Output of a DFT surrogate for real and hypothetical materials (not first-principles results)

When one lanthanum and one titanium atom with their lattice sites swapped in Cu$_{2}$LaTi in Fm$\bar{3}$m (charge: 0) is calculated with ML-r2SCAN, the ΔE for site exchange of a nearby atom pair is 0.8 eV.
When one indium and one aluminum atom with their lattice sites swapped in AlIn$_{3}$ in Pm$\bar{3}$m (charge: 0) is calculated with ML-r2SCAN, the ΔE for site exchange of a nearby atom pair is 0.0 eV.